Estimates, from a fitted model

For each compound: ML-estimated direct gap [eV]; ML-estimated linear thermal expansion coefficient [ppm/K]; ML-estimated volume per atom V₀ [Å³ per atom]; ML-estimated formation enthalpy [eV/at.]
Sm4Dy3Ga4BiO18 4.91, 8.1, 13.70, -3.1
K3BAs2 2.26, 30.2, 31.4, -0.44
Cd2Si 1.10, 16.2, 21.9, 0.02
LiN2ScZn 3.05, 11.6, 10.57, -1.1
TiSbRh 2.27, 8.7, 18.61, -0.9
EuHo3N4 1.21, 8.0, 14.77, -1.8
Li4O3 5.11, 22.0, 8.45, -1.8
La3CuSnS7 2.65, 10.4, 23.3, -1.8
FeC2H6TeCl3 2.81, 25.9, 15.21, -0.38
Sm0.98La1.02Se3 (P21/m, monoclinic) 1.46, 12.8, 27.0, -2.2
In0.1Sn0.9S 1.29, 16.5, 24.7, -0.49
K2AgBi(ClBr2)2 (Fm-3m, cubic) 3.00, 25.4, 32.4, -1.3
Gd0.2Tl0.8As2O6 4.41, 10.1, 14.59, -1.5
Cu3TeS4 1.23, 11.6, 19.14, -0.21
AgScGeO4 3.80, 6.0, 13.15, -2.3
Ta2S5 0.70, 11.6, 20.2, -1.0
K3CdBiO4 3.35, 21.5, 19.89, -1.5
ordered CaSe0.5S0.5 4.76, 14.1, 24.6, -2.4
GaP0.96Bi0.04 (F-43m, cubic) 2.14, 5.0, 20.7, -0.48
RuSeO5 1.35, 15.4, 13.01, -0.8
NaGaSe2 2.75, 20.7, 24.2, -1.0
Cl4CuF5H3N 3.02, 27.9, 15.14, -0.9
CuSeO2 2.44, 15.8, 14.09, -0.68
Cs4HgP2 1.61, 30.7, 42.3, -0.51
Y4BeO7 5.99, 8.9, 13.07, -3.8
ErVS3 0.85, 11.8, 18.74, -1.7
V1.97Nb0.03NiSe4 0.54, 13.2, 17.64, -0.75
Yb3ClO4 3.19, 10.3, 15.13, -3.5
Mn1.88Co0.12Ga2S5 1.83, 12.5, 19.45, -1.0
Sr2CaP2 2.21, 15.3, 29.2, -1.3
Pb2Ge6H2O17 3.67, 5.6, 12.27, -1.6
AgIn0.9O2Sn0.1 (R-3m, rhombohedral) 2.88, 8.0, 14.39, -1.3